Estimates, from a fitted model

For each compound: ML-estimated volume per atom [Å³]; ML-estimated formation enthalpy [eV atom⁻¹]
ZnThSe3, 25.4 -1.52
LaNp2AlSO11, 14.02 -2.93
ThGa$_{0.05}$Te$_{4.95}$, 34.0 -0.76
Nd$_2$ThSc$_2$SiO$_{10}$, 13.27 -3.82
K$_6$Th$_3$As$_{10}$Si$_3$, 29.1 -0.79
CPtU, 15.71 -0.58
UCuB5S11F, 18.97 -0.85
Cs$_2$Ho$_2$La$_2$S$_{13}$U$_2$, 26.6 -2.02
Sr$_2$UGeSe$_2$S, 26.5 -1.69
PuRh$_2$Zn$_2$, 17.25 -0.53
KCuUSe$_3$, 26.3 -1.30
U$_3$K$_3$ScO$_{12}$, 15.73 -3.17
USiTe, 24.3 -0.77
Y2Mn3Cu9Po7, 21.5 -0.32
K$_6$U$_6$As$_{12}$O$_{55}$, 15.66 -2.16
ThSb3, 28.6 -0.69
Gd$_{0.8}$U$_{0.2}$, 31.5 -0.04
Pu$_5$Ge$_3$, 23.8 -0.70